Q: What does ML-r²SCAN+rVV10 with HSE06 band edges give for the rock salt-type SrO(001)–Sb(0001) interface?
A: The n-SBH is 3.51 eV.

Task: estimate the ML-r²SCAN+rVV10 with HSE06 band edges result for the spinel-type MgGa2O4(001)–Pt(001) interface.
Answer: n-SBH 2.18 eV

Q: What does ML-r²SCAN+rVV10 with HSE06 band edges give for the SiC(110) (zinc blende type)–Rh(001) interface?
A: The n-SBH is 0.93 eV.

Q: What does ML-r²SCAN+rVV10 with HSE06 band edges give for the ilmenite-type ZnTiO3(0001)–Ir(001) interface?
A: The n-SBH is 2.30 eV.

Task: estimate the ML-r²SCAN+rVV10 with HSE06 band edges result for the TiO2-terminated cubic perovskite-type SrTiO3(001)–Re(0001) interface.
Answer: n-SBH 0.29 eV

Q: What does ML-r²SCAN+rVV10 with HSE06 band edges give for the rhombohedral perovskite-type LaAlO3(11−20)–Ta(110) interface?
A: The n-SBH is 1.14 eV.

Task: estimate the ML-r²SCAN+rVV10 with HSE06 band edges result for the fluorite-type ThO2(111)–Au(111) interface.
Answer: n-SBH 3.35 eV

Task: estimate the ML-r²SCAN+rVV10 with HSE06 band edges result for the TiO2(101) (anatase type)–NiAl(110) interface.
Answer: n-SBH 0.10 eV

Q: What does ML-r²SCAN+rVV10 with HSE06 band edges give for Ni(001) on KMgF3(110) (cubic perovskite structure)?
A: The n-SBH is 3.37 eV.

Q: What does ML-r²SCAN+rVV10 with HSE06 band edges give for the sinoite-type Si2N2O(010)–CuZn(110) interface?
A: The n-SBH is 4.20 eV.

Q: What does ML-r²SCAN+rVV10 with HSE06 band edges give for the spinel-type MgAl2O4(001)–Ga(010) interface?
A: The n-SBH is 3.75 eV.

Q: What does ML-r²SCAN+rVV10 with HSE06 band edges give for the rutile-type SnO2(101)–TiN(001) interface?
A: The n-SBH is -0.41 eV.

Task: estimate the ML-r²SCAN+rVV10 with HSE06 band edges result for the M′-fergusonite-type YTaO4(−111)–Pt(111) interface.
Answer: n-SBH 2.65 eV

Q: What does ML-r²SCAN+rVV10 with HSE06 band edges give for the Li-terminated γ-LiAlO2-type LiAlO2(101)–Bi(0001) interface?
A: The n-SBH is 3.41 eV.

Q: What does ML-r²SCAN+rVV10 with HSE06 band edges give for the Zr-terminated orthorhombic perovskite-type CaZrO3(010)–TiAl(101) interface?
A: The n-SBH is 1.56 eV.

Task: estimate the ML-r²SCAN+rVV10 with HSE06 band edges result for the rhombohedral trifluoride-type AlF3(11−20)–CuZn(110) interface.
Answer: n-SBH 1.70 eV

Q: What does ML-r²SCAN+rVV10 with HSE06 band edges give for the Al2O3(100) (β-gallia type)–Rh(111) interface?
A: The n-SBH is 3.00 eV.

Q: What does ML-r²SCAN+rVV10 with HSE06 band edges give for the orthorhombic perovskite-type LaScO3(100)–W(110) interface?
A: The n-SBH is 1.74 eV.

Task: estimate the ML-r²SCAN+rVV10 with HSE06 band edges result for the lithiophosphate-type Li3PO4(110)–CuZn(110) interface.
Answer: n-SBH 4.79 eV

Task: estimate the ML-r²SCAN+rVV10 with HSE06 band edges result for the Hf-terminated orthorhombic perovskite-type SrHfO3(101)–AgMg(110) interface.
Answer: n-SBH 1.94 eV

Task: estimate the ML-r²SCAN+rVV10 with HSE06 band edges result for the Zr-terminated orthorhombic perovskite-type SrZrO3(101)–Pb(001) interface.
Answer: n-SBH 1.96 eV

Task: estimate the ML-r²SCAN+rVV10 with HSE06 band edges result for the La-terminated X1 oxyorthosilicate-type La2SiO5(010)–Rh(111) interface.
Answer: n-SBH 2.87 eV

Task: estimate the ML-r²SCAN+rVV10 with HSE06 band edges result for Cu(001) on Si3N4(10−10) (α-silicon nitride structure).
Answer: n-SBH 4.03 eV

Task: estimate the ML-r²SCAN+rVV10 with HSE06 band edges result for the Al2O3(01−12) (corundum type)–In(101) interface.
Answer: n-SBH 3.66 eV